ferroelectric cesium dihydrogen phosphate
functional: ML-r2SCAN
mean linear thermal expansion at 300 K: 22.6 ppm/K

CrNiO2 in P2_1/m, No. 11
functional: ML-r²SCANh
remark: without LO-TO splitting
highest zone-center phonon: 672 cm⁻¹

MoTe2O7 in Pmn2_1, No. 31
functional: ML-r2SCAN
electronic permittivity: 4.35

amorphous Si79Nb21 oxynitride with 24% N
functional: ML-r²SCAN with HSE06's shift
remark: a learned potential made the glass; this method failed a lab check
predicted Tauc gap: 3.73 eV